Machine-learning estimates, not calculations

| Compound | Method | Remark | Interfacial work of separation [J/m²] |
|---|---|---|---|
| TaN(11-20) (P-62m)/Co(111) (Fm-3m) interface | ML-predicted r2SCAN+rVV10 | - | 2.97 |
| LiPd(10-10) (P-6m2)/TiGa3(101) (I4/mmm) interface | ML-predicted r2SCAN+rVV10 | - | 3 |
| MoN(10−11)/RuAl(110) interface | ML-predicted r2SCAN+rVV10 | this method has passed no lab check, and failed one on pairs that react | 3.77 |
| Cmcm ScSi(010) on I-42d AgGaTe2(101) | ML-predicted r2SCAN+rVV10 | this method failed a lab check: work of separation | 1.37 |
| Pt(111) (Fm-3m)/Na3Sb(0001) (P6_3/mmc) interface | ML-predicted r2SCAN+rVV10 | this method failed a lab check: work of separation | 1.6 |
| NiSi(111) (Pnma)/CoSn2(101) (I4/mcm) interface | ML-predicted r2SCAN+rVV10 | - | 2.43 |
| Ca4Al6O13(100) (I-43m)/LaOF(001) (P4/nmm) interface | ML-predicted r2SCAN+rVV10 | - | 0.81 |
| polar orthorhombic hafnia-structured HfO2(110)/Ru(0001) interface | ML-predicted r2SCAN+rVV10 | this method failed a lab check: a work of adhesion's change between two substrates | 1.99 |
| Pm-3m RbCaF3(110) on Fm-3m CaTe(100) | ML-predicted r2SCAN+rVV10 | - | 0.91 |
| SrAg5(10-10) (P6/mmm)/NaScO2(10-11) (R-3m) interface | ML-predicted r2SCAN+rVV10 | this method failed a lab check: work of separation | 1.05 |
| BaSnO3(100) (Pm-3m)/InPS4(100) (I-4) interface | ML-predicted r2SCAN+rVV10 | - | 0.31 |
| I4/mmm Gd2BiO2(001) on Fm-3m La(111) | ML-predicted r2SCAN+rVV10 | - | 2.48 |